Machine-learning estimates, not calculations

[ML-estimated r²SCAN+rVV10] R-3c Ni3C(10-14) on R3m BaTiO3(11-20) (remark: this method failed a lab check: work of separation): work of separation = 1.46 J/m²
[ML-estimated r²SCAN+rVV10] film of fcc Rh(111) on triclinic Te3SeO8(001) (remark: this method failed a lab check: work of separation): work of separation = 0.9 J/m²